P41212 TeO2(100)/Fm-3m ThO2(111) heterojunction, fit 2; ML-r2SCAN+rVV10 with HSE06 band edges; valence band step from ThO2 to TeO2: 0.42 eV
Zn2Al2PN5 in P1, (01-1) surface, from the bulk band edges; ML-HSE06; ionization potential (IP): 6.47 eV
Nb3Ho4Ca8AsO24 in Cmcm; ML-HSE06; electronic dielectric constant: 3.93
InxGa1−xSb (x = 0.125)/AlxGa1−xSb (x = 0.375) heterojunction, pseudomorphic on InP0.4375Sb0.5625(001); ML-HSE06 + spin-orbit coupling (remark: this method failed a lab check); valence band step from Al0.375Ga0.625Sb to In0.125Ga0.875Sb: 0.17 eV
Mo3Os in contact with Si(100); ML-r²SCAN; interface energy per unit area: 0.79 J m-2
P21/m TaSe3(001)/Fd-3m C(110); ML-r2SCAN+rVV10 with HSE06 band edges (remark: this method failed a lab check); Φ_Bn: 3.58 eV
YC2 in contact with O-terminated diamond(100); ML-r2SCAN with HSE06 band edges (remark: this method failed a lab check); Φ_Bn: 3.70 eV
HfPd3 in contact with AlAs(110); ML-r²SCAN; interface energy per unit area: 1.12 J m-2